Estimates for ideal, clean interfaces

estimated r2SCAN+rVV10 run on monoclinic Pt₆Si₅(001)/tetragonal NbAs(101) finished: work of separation per unit area = 3.08 J/m2
estimated r2SCAN+rVV10 run on orthorhombic Ni₃B(011)/A15 W(100) finished: work of separation per unit area = 5.37 J/m2
estimated r2SCAN+rVV10 run on Im-3m W(100) on P6422 TaSi2(10-10) finished: work of separation per unit area = 5.28 J/m2
estimated r2SCAN+rVV10 run on P42/mnm MoO2(100) on P-3m1 MgCl2(0001) (remark: this method failed a lab check: work of separation) finished: work of separation per unit area = 0.14 J/m2
estimated r2SCAN+rVV10 run on P4mm BaTiO3(100) on Pnma PbCl2(100) finished: work of separation per unit area = 0.43 J/m2
estimated r2SCAN+rVV10 run on CsCl-type YAg(110)/rhombohedral RbTbS₂(10-14) (remark: this method failed a lab check: work of separation) finished: work of separation per unit area = 1.19 J/m2
estimated r2SCAN+rVV10 run on P-3m1 Ta2C(0001) on Pm-3m Fe4N(100) finished: work of separation per unit area = 5.3 J/m2
estimated r2SCAN+rVV10 run on monoclinic NbAs₂(001)/cubic CdF₂(110) (remark: this method failed a lab check: work of separation) finished: work of separation per unit area = 1.97 J/m2
estimated r2SCAN+rVV10 run on cubic Pd₃Sn(100)/orthorhombic CaAg(001) finished: work of separation per unit area = 2.94 J/m2
estimated r2SCAN+rVV10 run on cubic Ca(100)/trigonal B₂O₃(01-11) (remark: this method failed a lab check: work of separation) finished: work of separation per unit area = 0.99 J/m2
estimated r2SCAN+rVV10 run on tetragonal Mo₅Si₃(100)/cubic HfN(100) finished: work of separation per unit area = 3.12 J/m2
estimated r2SCAN+rVV10 run on SiC(110) (F-43m)/rhombohedral Bi₂Te₃(0001) finished: work of separation per unit area = 0.53 J/m2
estimated r2SCAN+rVV10 run on α-B₆O(10-11)/grossite CaAl₄O₇(100) finished: work of separation per unit area = 1.57 J/m2
estimated r2SCAN+rVV10 run on orthorhombic WP₂(010)/body-centered cubic Na(110) finished: work of separation per unit area = 1.44 J/m2
estimated r2SCAN+rVV10 run on L-Mg₂NF(101)/cubic BeS(110) finished: work of separation per unit area = 0.67 J/m2
estimated r2SCAN+rVV10 run on trigonal Te(10-10)/orthorhombic CuSbS₂(100) finished: work of separation per unit area = 0.28 J/m2